Surrogate-model predictions

Calculations on the YZn(110) [Pm3̄m]/V(110) [Im3̄m] interface with ML-r2SCAN+rVV10 yield a separation work of 3.17 J/m².
With ML-r2SCAN+rVV10, we obtain for the interface between NiAl(110) and VB(111) (remark: this method has passed no lab check, and failed one on pairs that react) an ideal work of separation (W_sep) of 3.92 J/m².
With ML-r2SCAN+rVV10, we obtain for Pm-3m FeRh(110) on Pm-3m ScPt(110) a separation work of 2.97 J/m².
With ML-r2SCAN+rVV10, we obtain for the Ta₂Ni(101) [I4/mcm]/Pt₂Si(100) [I4/mmm] interface a separation work of 4.59 J/m².